formula & symmetry & case & functional & remark & result \\
\hline
LaB$_{6}$(111) with a Cd(0001) overlayer & - & - & ML-r2SCAN+rVV10 & this method failed a lab check & interfacial cleavage energy 0.88 J m⁻² \\
NH$_{3}$ & P2$_{1}$3, No. 198 & - & ML-r2SCAN and r2SCAN+rVV10 & - & static dielectric constant 3.88 \\
SrCl$_{6}$F$_{2}$ & P-1, No. 2 & - & ML-r2SCAN+rVV10 & - & bulk modulus K 18.4 GPa \\
LaPu$_{2}$N$_{4}$ & Cmc2$_{1}$, No. 36 & - & ML-HSE06 with spin-orbit coupling where it matters, over all directions & - & electron effective mass m* 2.03 m₀ \\
Sr$_{2}$Cd$_{2}$P$_{3}$ & C2/m, No. 12 & - & ML-DFT-r2SCAN & - & static dielectric constant 17.7 \\
a-ZnGaSe (atomic ratio Zn:Ga:Se = 63:6:31) & - & - & ML-r2SCAN with HSE06's shift & a learned potential made the glass; this method failed a lab check & predicted E$_{g}$ (Tauc) 1.44 eV \\
Ag$_{5}$Br$_{2}$F$_{5}$ & C2/c, No. 15 & - & ML-DFT-r2SCAN & - & ΔE$_{f}$ -0.98 eV per atom \\
HfNiSn & Cmc21 & - & ML-r2SCANh & - & predicted E$_{gap}$ 0.37 eV \\
Mg$_{3}$PdSn & Pmma, No. 51 & - & ML-DFT-r2SCAN & - & G 22.6 GPa \\
MgHg$_{4}$S$_{5}$ & I-4, No. 82 & - & ML-r2SCAN and r2SCAN+rVV10 & - & ε$_{inf}$ 7.92 \\
MgCu2 on Si(111) & - & - & ML-DFT-r2SCAN & - & interface energy E$_{int}$ 0.56 J m⁻² \\
Sn(100) on AlPO4(10−12) (berlinite structure) & - & - & ML-r2SCAN+rVV10 with HSE06 band edges & - & Φ$_{Bn}$ 2.65 eV \\
GdSi$_{2}$ on an AlGaAs$_{2}$(110) substrate & - & - & ML-DFT-r2SCAN & - & interface energy E$_{int}$ -0.18 J m⁻² \\
interface of PbZr$_{0.25}$Hf$_{0.75}$O$_{3}$ with SrZrO$_{3}$, coherently strained to (001)-oriented BiScO$_{3}$ & - & - & an ML model of a dielectric-dependent hybrid with spin–orbit coupling & this method failed a lab check & VBO (first layer relative to the second layer) 1.27 eV \\
Li2BeF4 & Fd-3m & - & ML-r2SCAN+rVV10, quasi-harmonic to first order & - & r2SCAN-calculated average linear thermal expansivity at T = 300 K 23.6 ×10⁻⁶ K⁻¹ \\
MgBeS2 & I-42d & F on S's site, in the growth that favours it most & ML-r2SCAN with HSE06 band edges & further charges may be stable & defect formation energy with E$_{F}$ halfway between the VBM and CBM 0.82 eV \\
1L-HfSe$_{2}$ on a VS$_{2}$ electrode & - & - & ML-r2SCAN+rVV10 with HSE06 band edges & this method failed a lab check & Φ$_{Bn}$ 0.77 eV \\
Mg$_{2}$CrO$_{4}$ & Fd-3m, No. 227 & - & ML-DFT-r2SCAN & - & static dielectric constant 10.0 \\
CsZnH$_{2}$ & P4/mbm, No. 127 & (111) surface plane & ML-r2SCAN+rVV10 & - & E$_{surf}$ 0.23 J m⁻² \\
a-La–Hf–Te–Zr–O (16.6 at.% La, 16.2 at.% Hf, 2.2 at.% Te, 1.1 at.% Zr and 63.9 at.% O) & - & - & ML-r2SCAN+rVV10 & a learned potential made the glass & mass density 7.46 g cm⁻³ \\
La$_{3}$Ni$_{3}$Bi$_{2}$TeSe$_{3}$ & P-3m1, No. 164 & - & ML-DFT-r2SCAN & - & resistivity ρ at 300 K 80 μΩ-cm \\
SrLa$_{2}$O$_{4}$ & Imm2, No. 44 & missing oxygen atom & ML-DD-RSH-CAM & further charges may be stable & (0/-1) acceptor level above the valence band 5.40 eV \\
CsYTe$_{3}$O$_{8}$ & P-1, No. 2 & - & ML-DFT-HSE06 & - & predicted E$_{gap}$ 4.48 eV \\
Sr$_{2}$HgSe$_{3}$ & Cc, No. 9 & - & ML-DFT-HSE06 & - & ε$_{inf}$ 5.80 \\
WTc2Ru5 & Amm2 & - & ML-DFT-r2SCAN & - & G 184 GPa \\
(W,Cs)O$_{x}$-inserted amorphous SiO$_{2}$/HfO$_{2}$ (inserted cations: 75% W, 25% Cs) & - & - & ML-DFT-r2SCAN & a learned potential made the glass; this method failed a lab check; the HfO2 is largely crystalline & threshold-voltage change (ΔV$_{TH}$) -0.861 V \\
Y$_{2}$ZrO$_{5}$ & Cmcm, No. 63 & - & ML-r2SCAN, quasi-harmonic to first order & - & r2SCAN-calculated average linear thermal expansivity at T = 300 K 4.3 ×10⁻⁶ K⁻¹ \\
BaSr$_{2}$Mg$_{2}$ & P4$_{2}$/mmc, No. 131 & - & ML-DFT-r2SCAN & - & G 9.4 GPa \\
Bi$_{2}$Te$_{2}$S & R-3m, No. 166 & - & ML-DFT-HSE06 & - & predicted E$_{gap}$ 0.73 eV \\
SrNiTiS$_{3}$ & P2$_{1}$/m, No. 11 & - & ML-DFT-r2SCAN & - & predicted E$_{gap}$ 0.00 eV \\
Nd3Bi18Ir3RhO42 & P-1 & at 300 K & ML-r2SCAN+U & - & κ$_{L}$ (isotopically pure) 1.30 W/(m·K) \\
GeSb$_{2}$Te$_{4}$ bilayer & - & - & ML-r2SCAN+rVV10 & this method failed a lab check & reversible work of separation per unit interface area 0.328 J m⁻² \\